Surrogate-model predictions

CoAl(110) [Pm-3m] on a NiMnSb(111) [F-43m] substrate by ML-r2SCAN+rVV10 → work of separation 3.41 J m⁻²
Ar(110) [Fm-3m] on a GaSb(110) [F-43m] substrate by ML-r2SCAN+rVV10 → work of separation 0.13 J m⁻²
Ho(0001) [P6_3/mmc] on a PtS2(0001) [P-3m1] substrate by ML-r2SCAN+rVV10 (remark: this method failed a lab check: work of separation) → work of separation 3.11 J m⁻²
PrCuS2(001) [P2_1/c] on a GdNbO4(110) [C2/c] substrate by ML-r2SCAN+rVV10 → work of separation 0.89 J m⁻²
Ru2B3(10-12) [P6_3/mmc] on a Nb4N5(100) [I4/m] substrate by ML-r2SCAN+rVV10 → work of separation 2.98 J m⁻²
Al(111) [Fm-3m] on a PbS(110) [Fm-3m] substrate by ML-r2SCAN+rVV10 (remark: this method failed a lab check: work of separation) → work of separation 0.88 J m⁻²
Ni3S2(21-31) [R32] on a LaCuOSe(100) [P4/nmm] substrate by ML-r2SCAN+rVV10 (remark: this method failed a lab check: work of separation) → work of separation 1.13 J m⁻²
TbTe(100) [Fm-3m] on an YSb(100) [Fm-3m] substrate by ML-r2SCAN+rVV10 → work of separation 1.13 J m⁻²
Ho(10-11) [P6_3/mmc] on a VN(100) [Fm-3m] substrate by ML-r2SCAN+rVV10 → work of separation 2.75 J m⁻²
MoP(10-10) [P-6m2] on a Bi2O2Se(112) [I4/mmm] substrate by ML-r2SCAN+rVV10 (remark: this method failed a lab check: work of separation) → work of separation 0.61 J m⁻²
I4/mcm Hf2Si(001) on P4/nmm PrOI(001) by ML-r2SCAN+rVV10 (remark: this method failed a lab check: work of separation) → work of separation 0.69 J m⁻²
Ti8Se3(001) [C2/m] on a ZrNi3(10-10) [P6_3/mmc] substrate by ML-r2SCAN+rVV10 → work of separation 3.56 J m⁻²
SrRuO3(010) [Pnma] on a HfSi(001) [Pnma] substrate by ML-r2SCAN+rVV10 → work of separation 3.19 J m⁻²
R-3c Al2O3(0001) on P-3m1 ThCu2P2(0001) by ML-r2SCAN+rVV10 → work of separation 0.81 J m⁻²
Pm-3m LaZn(110) on Pm-3m Fe4N(100) by ML-r2SCAN+rVV10 → work of separation 2.78 J m⁻²
Pd3Sn(100) [Pm-3m] on a ScSb(100) [Fm-3m] substrate by ML-r2SCAN+rVV10 → work of separation 3.05 J m⁻²